Estimates, from a fitted model

For each compound: ML-estimated lattice parameter a [Å]; ML-estimated Debye temperature [K]; ML-estimated thermal conductivity k [W/m·K]; ML-estimated bulk modulus [GPa]; ML-estimated melting point [K]
Cd₃PtS₃Cl (R3m, No. 160): 8.1 199 1.24 52 1200
ScH₄ (P4/mbm, No. 127): 5.07 676 19.2 63 910
CeAl2Rh3 (P6/mmm): 5.55 398 23.0 156 2000
RbPrH₄ (P-6, No. 174): 6.25 252 2.31 25.1 990
CrAsP (P4/nmm, No. 129): 5.27 546 8.2 148 1300
LaV₀.₉₁Ta₀.₀₉O₄ (I4₁/a, No. 88): 5.36 397 4.05 112 1900
Ti₀.₅₄Ta₀.₂₂V₀.₂₁₆W₀.₀₂₄C (Fm-3m, No. 225): 4.72 740 18.1 269 3000
RbTl4S3 (P4/mmm): 6.7 114 0.57 19.8 780
Sr₂AlFeO₅ (P6₃/mmc, No. 194): 4.70 481 4.72 129 1900
Rb₂NaSc₀.₉₈Ti₀.₀₂F₆ (Fm-3m, No. 225): 9.2 350 1.89 40.5 1200
EuLiGa (P6/mmm, No. 191): 5.64 215 6.2 30.2 930
Ti3Pd (Pm-3n): 5.03 345 12.9 137 1500
ICu₂B₂ (P4/nmm, No. 129): 4.24 265 14.4 55 1100
Rb₃NaOs₂S₉ (P6₃/mmc, No. 194): 8.6 179 1.22 19.6 890
Ce₀.₅₉La₀.₄₁CrGe₃ (P6₃/mmc, No. 194): 6.8 264 1.95 85 1400
RbNdF₃ (Pm-3m, No. 221): 4.70 255 35.8 51 1300
Na4BeP2 (R-3m): 4.92 333 2.94 27.0 1100
Ca3DyFe4O12 (Pn-3): 7.9 569 3.10 172 1700
RbTlCl₄ (I4₁/a, No. 88): 7.6 118 0.70 11.1 570
CeCs₃Ge₂ (P6/mmm, No. 191): 8.8 119 0.59 16.3 930
VSiAs2O9 (P4/ncc): 7.7 433 3.75 35.2 1100
Sr₂MnNb₂Cu₂O₈ (I4/mmm, No. 139): 4.56 409 1.43 122 1600
Zn₂InO₄ (I4₁/amd, No. 141): 3.57 416 12.1 161 1800
Pr₂Ge₂Al (P4/mbm, No. 127): 7.4 297 9.9 76 1600
CeMgN2 (R-3m): 3.82 488 9.1 139 2100
Ca₃Rh₄P₄ (I-43m, No. 217): 7.7 340 9.9 117 1700
Ni₆CoSb₂ (P-62m, No. 189): 5.56 304 21.5 163 1300
CuSnSeO₆ (P321, No. 150): 5.59 388 4.92 88 1100
LuSnCu₂ (Fm-3m, No. 225): 6.5 277 35.4 99 1500
Fe₃Si₄N₁₂ (I-43d, No. 220): 7.2 664 17.5 147 1500
Pb₂CrTeO₆ (Fm-3m, No. 225): 6.9 325 1.83 125 1500
RbTbTe₂ (R-3m, No. 166): 4.50 176 1.54 29.4 1600